Estimated by a model fitted to DFT

formula, symmetry, case, theory, result
HfSiO4, I41/amd, Zr in place of one Hf atom beside a F atom occupying an O site, estimated HSE06, binding energy associated with F_O(-1) + Zr_Hf(-1) → F_O–Zr_Hf(-2) 0 eV
C, Fd-3m, single P atom replacing C as a nearest neighbour of Cu at an interstitial site, ML-predicted HSE06, binding energy of the pair in charge state -1 1.67 eV
fluorite CeO2, -, "nearest-neighbor pair of an extra, interstitial Fe atom and C at an O site", ML-estimated HSE06, binding energy in the neutral charge state 1.96 eV
wurtzite GaN, -, 1NN complex of the Cl-on-N substitution with Li at a site normally held by Ga, surrogate HSE06, neutral-state association energy 7.26 eV
HfZrO4, Pc, "one Lu atom in place of a host Zr atom directly beside the Li_Hf substitutional defect, an ordered alloy", surrogate HSE06, pair binding energy (Li_Hf(+1) + Lu_Zr(0) → Li_Hf–Lu_Zr(+1)) 1.11 eV
monoclinic HfO2, -, first-neighbour pair formed by a single C atom replacing Hf and a single F interstitial, ML-estimated HSE06, binding energy (positive if they attract) (between neutral defects) 1.22 eV
MgO, Fm-3m, 1NN complex of one Li atom in place of a host Mg atom with the Se-on-O substitution, surrogate HSE06, binding energy associated with Li_Mg(0) + Se_O(+2) → Li_Mg–Se_O(+2) 2.19 eV
4H-SiC, -, 1NN complex of an interstitial C atom with the Li interstitial, estimated HSE06, fixed-charge binding energy for C_i(0) + Li_i(+1) → C_i–Li_i(+1) 1.03 eV
B4 ZnO, -, carbon in place of one oxygen atom paired with a vacancy on the oxygen site, ML-HSE06, binding energy associated with C_O(+2) + v_O(+2) → C_O–v_O(+4) -1.16 eV
InGaZnO4, P2/m, "Li_Zn-Sr_In pair, an ordered alloy", ML-predicted HSE06, energy released by the reaction Li_Zn(+1) + Sr_In(+1) → Li_Zn–Sr_In(+2) 0.39 eV
fluorite CaF2, -, Ni interstitial immediately neighbouring substitutional Sn on the Ca site, ML-HSE06, complex binding energy for total charge -1 1.03 eV
bixbyite In2O3, -, F on O's site next to Re on In's site, estimated HSE06, reaction energy gain for F_O(+1) + Re_In(+1) → F_O–Re_In(+2) -0.41 eV
tetragonal SrTiO3, I4/mcm, nearest-neighbor pair of a Si atom occupying a Sr site and Ge in place of one Sr atom, ML-predicted HSE06, energy released by the reaction Ge_Sr(0) + Si_Sr(0) → Ge_Sr–Si_Sr(0) 0.5 eV
alpha-Al2O3, R-3c, "S on O's site next to interstitial vanadium (V, which isn't a vacancy)", estimated HSE06, complex binding energy (positive if bound) for (S(O)-vanadium(i))^••• formed from S(O)^× + vanadium(i)^••• 0.64 eV
"In0.5Ga0.5As, with In and Ga in alternate (001) planes (the real alloy is mostly random)", -, "complex of Cd at an In site and an extra, interstitial F atom", ML-HSE06, neutral complex dissociation energy 0.54 eV
α-quartz SiO2, -, As on Si's site next to B on Si's site, estimated HSE06, neutral binding energy 3.99 eV